Sb(0001)/Sr-terminated SrZrO3(010) (orthorhombic perovskite structure) was studied in ML-r2SCAN+rVV10 (remark: this method failed a lab check), where its work of interfacial separation per unit area equals 0.35 J/m^2. Mg0.125Cd0.125Zn0.75O/In0.1875Al0.8125N on In0.125Ga0.875N(0001) was studied in ML-HSE06+SOC (remark: this method failed a lab check), where its ΔEc (In0.1875Al0.8125N relative to Mg0.125Cd0.125Zn0.75O) equals 0.84 eV. Pt5Mg (Pmmn) was studied in ML-HSE06, where its predicted energy band gap equals 0.00 eV. NaCaPbInS4 (Imma) was studied in ML-r²SCAN, where its static dielectric constant equals 41.6. Within ML-HSE06, Li2CoGeS4 (No. 82) is found to have a predicted energy band gap of 3.22 eV. melt-quenched amorphous Ti0.57Hf0.43O2 was studied in ML-r2SCAN+rVV10 (remark: a learned potential made the glass), where its energy of formation equals -3.49 eV per atom. K4Sr2TiP4 (Cc) was studied in ML-r²SCAN, where its ε_elec from r2SCAN equals 5.65. The (103) surface of Mg3(SO4)2(OH)2 (No. 96) (from the bulk band edges) was studied in ML-HSE06, where its ionization potential equals 8.82 eV. Within ML-r2SCAN+rVV10, the (01-1) surface of InAsSe3S (No. 1) is found to have a γ_surf of 0.40 J/m^2. GaSb0.4375As0.5625/Ga0.75In0.25P, strained to GaAs0.375P0.625 (001) was studied in ML-HSE06+SOC (remark: this method failed a lab check), where its ΔEv (GaAs0.5625Sb0.4375 relative to In0.25Ga0.75P) equals 1.21 eV. Pd3Ga (No. 221) was studied in ML-r2SCAN, quasi-harmonic to first order, where its average linear CTE at room temperature (r2SCAN) equals 14.2 ppm/K. melt-quenched amorphous silicon scandium oxynitride (Sc/(Si+Sc) = 0.37, N/(N+O) = 0.33) was studied in ML-r²SCAN (remark: a learned potential made the glass), where its predicted Eg (with band tails) equals 3.16 eV. Cmcm ZrSi2(021) on P6/mmm YGa2(11-20) was studied in ML-r2SCAN+rVV10 (remark: this method failed a lab check), where its interface separation energy equals 2.30 J/m^2. Within ML-r2SCAN+rVV10 with HSE06 band edges, TiAl(101) [P4/mmm]/Ni6P(0001) [R-3m], lattice match 3 (remark: this method failed a lab check) is found to have a Schottky barrier Φn of 0.77 eV. Within ML-HSE06, Mn2Ni7Te7O24 (No. 62) is found to have an electronic part of the relative permittivity (εel) of 4.22. Rb2KMg2H7 (No. 139) was studied in ML-r²SCAN, where its modulus of elasticity in shear equals 18.6 GPa. PdGa2Nb (No. 2) was studied in ML-r²SCAN, where its enthalpy of formation equals -0.44 eV per atom. Zn32InGa3Au2S6 (No. 12) was studied in ML-r²SCAN, where its predicted energy band gap equals 0.00 eV. The (10-1) surface of MgHgS (No. 11) was studied in ML-r2SCAN+rVV10, where its ionization potential equals 4.89 eV. monolayer Bi2Se3 on Mo(100) was studied in ML-r2SCAN+rVV10 with HSE06 band edges (remark: this method failed a lab check), where its Schottky barrier Φn equals -0.49 eV. amorphous Y39Al24Si23B14 oxide was studied in ML-r²SCAN (remark: a learned potential made the glass), where its dielectric constant κ (static) equals 10.4. Within ML-r²SCAN, Zr3TeO8 (P1) is found to have an isotopically pure average lattice thermal conductivity at room temperature (r2SCAN, BTE) of 3.6 W/(m·K). O migration by the vacancy mechanism in Cd4In2O7 (P4/mmm) (charge: -2, path: the easiest) was studied in ML-r2SCAN on a learned potential's paths, where its migration barrier Em equals 0.79 eV. Li6Cd10PbO15 (No. 18) (at 300 K) was studied in ML-r²SCAN, where its isotopically pure lattice thermal conductivity equals 3.03 W/(m·K).